Estimated by a model fitted to DFT

formula  symmetry  case  method  remark  result
HfO2  Pca21  Fe_int(0), polar orthorhombic  estimated r2SCAN  -  migration barrier 1.57 eV
MgO  Fm-3m  B on Mg's site next to Se on O's site  ML-HSE06  shallow levels aren't counted  thermodynamic +4/+3 level above the valence band 0.18 eV